Approximate values: calculated results with some random noise added.

System: Mg on the Hf site next to C on the O site (MgHf–CO) in m-HfO2; functional: approximate r²SCAN; lowest energy found relative to the nearest pair (charge -4, 4.24 Å apart): -0.7 eV.
According to approximate r²SCAN, the lowest energy found relative to the nearest pair (charge -1, 4.27 Å apart) for Hf on Zr's site next to N on O's site in monoclinic ZrO2 (P21/c) equals -0.13 eV.
The lowest energy found relative to the nearest pair (charge -1, 3.85 Å apart) for Mg on the Al site next to La on the Al site (MgAl–LaAl) in alpha-Al2O3 (R-3c), according to approximate r²SCAN, is about 0.03 eV.
Our approximate r²SCAN estimate of the lowest energy found relative to the nearest pair (charge 0, 4.52 Å apart) for substitutional P next to substitutional Ga (PSi–GaSi) in Si is 0.6 eV.
Entry for O on N's site next to Si on Ga's site in wurtzite GaN (P63mc): approximate r²SCAN lowest energy found relative to the nearest pair (charge +2, 4.54 Å apart) = about -0.62 eV.
Going by approximate r²SCAN, the lowest energy found relative to the nearest pair (charge 0, 4.37 Å apart) for C on O's site next to a vacancy of O in bixbyite In2O3 (Ia-3) should be 1.53 eV.
Approximate r²SCAN | an O-site vacancy next to Hf on the Zr site (VO–HfZr) in monoclinic ZrO2 (P2_1/c) | lowest energy found relative to the nearest pair (charge +2, 3.61 Å apart) | about 0.1 eV
For reference, the approximate r²SCAN lowest energy found relative to the nearest pair (charge -2, 4.5 Å apart) for Li on the Ga site next to Al on the Ga site (LiGa–AlGa) in gallium nitride (GaN) is about 0.26 eV.
The approximate r²SCAN functional places the lowest energy found relative to the nearest pair (charge +1, 4.44 Å apart) for Se on the S site next to F on the S site (SeS–FS) in 2H-MoS2 (P6_3/mmc) at about 0.01 eV.
